ML estimates for real and hypothetical materials (not first-principles results):

Formula	Functional	Remark	Work of separation [J/m²]
corundum-structured In2O3(01−12) covered by La(001)	ML-r2SCAN+rVV10	this method failed a lab check	3.41
TaN-ended Ta2N(−12−11) covered by Ni(001)	ML-r2SCAN+rVV10	this method failed a lab check	4.57
LiF(001) covered by CuZn(110)	ML-r2SCAN+rVV10	this method failed a lab check	0.31
Ba(110) on LiCl(001) (rock salt structure)	ML-r2SCAN+rVV10	this method failed a lab check	0.22
NaF(001) covered by Na(110)	ML-r2SCAN+rVV10	this method failed a lab check	0.20
Mo2N(001) covered by Ru(0001)	ML-r2SCAN+rVV10	this method failed a lab check	4.22
Hf(0001) on LaInO3(100) (orthorhombic perovskite structure)	ML-r2SCAN+rVV10	this method failed a lab check	3.67
LiGaO2(100) covered by V(110)	ML-r2SCAN+rVV10	this method failed a lab check	3.03
MoO2(010) covered by Ca(001)	ML-r2SCAN+rVV10	this method failed a lab check	2.57
La2O3(0001) covered by Re(0001)	ML-r2SCAN+rVV10	this method failed a lab check	1.34
CuZn(110) on SiO2(100) (rutile structure)	ML-r2SCAN+rVV10	this method failed a lab check	0.30
WSi-ended W5Si3(110) covered by Pb(111)	ML-r2SCAN+rVV10	this method failed a lab check	2.07
MoN(10−11) covered by Hf(0001)	ML-r2SCAN+rVV10	this method failed a lab check	4.95
PtCoO2(11−20) covered by CuAu(101)	ML-r2SCAN+rVV10	this method failed a lab check	2.01
Mg(0001) on Ta2B(101) (CuAl2 structure)	ML-r2SCAN+rVV10	this method failed a lab check	2.69
CaMoO4(112) covered by TiN(001)	ML-r2SCAN+rVV10	this method failed a lab check	0.98
WB(112) covered by TiN(001)	ML-r2SCAN+rVV10	this method failed a lab check	2.13
Ir(001) on Sc2O3(110) (bixbyite structure)	ML-r2SCAN+rVV10	this method failed a lab check	1.77
Sb(0001) on Li2CO3(001) (zabuyelite structure)	ML-r2SCAN+rVV10	this method failed a lab check	0.21
Ni2B(101) covered by Al3Sc(111)	ML-r2SCAN+rVV10	this method failed a lab check	3.89
Ru(0001) on YB6(111) (calcium hexaboride structure)	ML-r2SCAN+rVV10	this method failed a lab check	3.36
MgF2(100) covered by K(110)	ML-r2SCAN+rVV10	this method failed a lab check	0.23
Si-ended Mo5Si3(110) covered by Os(0001)	ML-r2SCAN+rVV10	this method failed a lab check	4.41
YVO4(100) covered by W(110)	ML-r2SCAN+rVV10	this method failed a lab check	1.44